Task: estimate the ML-r2SCAN+U result for SrHgFeF7 [P21/c].
Answer: bulk modulus K 64 GPa

Task: estimate the ML-r2SCAN+rVV10 result for C<sub>12</sub>H<sub>44</sub>Cl<sub>6</sub>N<sub>6</sub>O<sub>4</sub> [P-1].
Answer: bulk modulus K 16 GPa

Q: What does ML-r²SCAN give for Ba2DyZn2Ge5 [Cmm2]?
A: The bulk modulus K is 58 GPa.

Task: estimate the ML-r2SCAN+U result for Mg<sub>2</sub>Cu<sub>3</sub>Ti<sub>5</sub>O<sub>15</sub> [I4].
Answer: bulk modulus K 158 GPa